These calculated values have been blurred a little, so none is exact.

When P substituting for Si in the amorphous Ti$_{0.50}$(Si,Ge)0.50 film of a contact to Si$_{0.5}$Ge$_{0.5}$ (sample 2, site 3, 7 Ti and 2 Si neighbors) is treated with approximate HSE06+SOC, the Φ$_{Bn}$ shift is about -0.05 eV.
For the P dopant occupying the Ge position at site 1, next to 1 Ti and 4 Ge, within amorphous Ti$_{0.33}$(Si,Ge)0.67 in contact with Si$_{0.5}$Ge$_{0.5}$ (sample 2), approximate HSE06+SOC gives the Φ$_{Bn}$ shift as -0.01 eV.
In approximate r2SCAN (VASP, relaxed), the Φ$_{Bn}$ shift associated with substitutional B on Si site 2 of plane 4, with 4 Si nearest neighbors, in sample 1 of an amorphous Hf$_{0.50}$Si$_{0.50}$ contact to Si is about 0.7 eV.
This section concerns Se for Si in the film (site 2, with 5 Ti and 3 Si as neighbours) at a contact of amorphous Ti0.50Si0.50 on Si, sample 1, whose Φ$_{Bn}$ shift in approximate r2SCAN (Ansatz, on VASP's structure) is -0.10 eV.
